Bi₆Te₂Pt₄Se₃O₃₀ (012) surface (#70), from the bulk band edges by ML-HSE06 → ionization potential (IP) 6.8 eV
InGa₃Fe₂W₆O₂₄ (001) surface (#2), from the bulk band edges by ML-r2SCAN+U → ionization potential (IP) 5.3 eV
ErWO4 (P2/c), (11-1) surface, from the bulk band edges by ML-r2SCAN+U (remark: 4f levels left out) → ionization potential (IP) 4.8 eV
ZrOS (P213), (100) surface, from the bulk band edges by ML-r²SCAN → ionization potential (IP) 5.9 eV
RbSbF₄ (201) surface (#55), from the bulk band edges by ML-r²SCAN → ionization potential (IP) 6.8 eV
B₇AsP₆ (021) surface (#5), from the bulk band edges by ML-HSE06 → ionization potential (IP) 5.6 eV
NiPtF6 (R-3), (01-12) surface, from the bulk band edges by ML-r2SCAN+U → ionization potential (IP) 9.1 eV
Bi₃InCa₂Se₈ (010) surface (#12), from the bulk band edges by ML-r2SCAN+rVV10 → ionization potential (IP) 5.3 eV
Sr₂MgS₃ (210) surface (#62), from the bulk band edges by ML-HSE06 → ionization potential (IP) 5.3 eV
FeAuO₄ (112) surface (#109), from the bulk band edges by ML-r²SCAN → ionization potential (IP) 7.1 eV
MnWO₄ (010) surface (#13), from the bulk band edges by ML-r2SCAN+U → ionization potential (IP) 6.0 eV
CaInAsS (112̄0) surface (#160), from the bulk band edges by ML-HSE06 → ionization potential (IP) 4.5 eV
Mg₂RuO₄ (010) surface (#61), from the bulk band edges by ML-r²SCAN → ionization potential (IP) 4.5 eV
WSeS (P-3m1), (0001) surface, from the bulk band edges by ML-HSE06 → ionization potential (IP) 5.4 eV
V₂O₅ (100) surface (#43), from the bulk band edges by ML-HSE06 → ionization potential (IP) 9.7 eV
YTi₂O₄ (130) surface (#63), from the bulk band edges by ML-HSE06 → ionization potential (IP) 2.6 eV